| compound | symmetry | case | functional | isotopically pure lattice thermal conductivity [W/(m K)] |
|---|---|---|---|---|
| Al2Zn2SiSe7 | I-4 | at 300 K | ML-r2SCAN+rVV10 | 7 |